Estimates, from a fitted model

# ML-estimated average volume per atom [Å³]; ML-estimated coefficient of thermal conductivity [W/(m K)]; ML-estimated melting temperature [kelvin]; ML-estimated indentation hardness [gigapascals]
Li3V3IO6F11, 12.75 1.22 569 2.2
NaDy2Br5, 29.7 1.08 973 1.2
NiGe2O5 [Cmcm], 10.43 6.8 1728 10
KLaGeSe4, 29.7 0.93 1188 1.8
Y0.2HfPbS2.8, 23.3 0.73 1492 2.5
Si2Pd15 [R-3], 14.52 30.8 1536 3.3
TlH7O4, 10.35 1.11 409 1.0
CaC5H6N2O6, 10.07 2.34 582 2.1
Ba1.98Ca0.02GdNbO6, 15.25 2.56 2417 6.3
Sr2VFeO6, 12.17 3.56 1785 8.0
SrYF6, 13.36 2.76 1078 2.5
Sb2Te2C3S4F16, 17.88 0.77 398 1.3
AlBCaO7S, 10.90 2.61 1272 6.3
Sr6Nd4GaB9O27, 12.28 1.68 1630 6.9
AlNi7, 11.15 63 1596 2.6
CrH12C2Se2O12Cl6, 13.52 1.36 469 1.2
LiO12P3Sn4, 15.44 1.87 918 4.4
CeP4HO12, 13.01 2.83 1056 6.7
CaLiP, 19.46 5.1 1635 4.5
ScPS4 (scandium thiophosphate), 22.3 3.30 1119 2.4
SI4Cl15, 30.0 0.74 325 0.80
MgCd2O3, 12.05 6.0 1784 5.1
Er2GeO7Zn2, 12.21 3.10 1796 9
LuRhPb, 20.8 10.3 1615 3.6
Sr2MgB2Se6, 24.7 1.09 1076 2.6
HfMnI6, 38.1 0.71 893 1.0
Er2Sn3Si2, 22.7 19.4 1265 3.0
HoSClO3, 17.96 2.56 1126 2.7
Na3Sm4ErV2O14, 13.91 1.96 1675 6.3
MgYb2H6O7, 8.98 2.98 1120 5.9
Y2GeSb, 26.0 10.6 2086 4.3
MnH4Ge4N8, 11.04 7.9 1199 7.9